# Neural-network predictions for possibly hypothetical materials (not calculations)

ML-DFT (r2SCAN) run on SrOs2Ge (Pnma) finished: ħω of the lowest plasmon = 15 eV
ML-DFT (r2SCAN) run on UNiIr₂Pt₂ (P3̄m1, trigonal) finished: ħω of the lowest plasmon = 16 eV
ML-DFT (r2SCAN) run on SnPd₂ (I4₁/amd, tetragonal) finished: ħω of the lowest plasmon = 13 eV
ML-DFT (r2SCAN) run on CoCu₇Ni₁₆B₇Pd (Cmcm, orthorhombic) finished: ħω of the lowest plasmon = 16 eV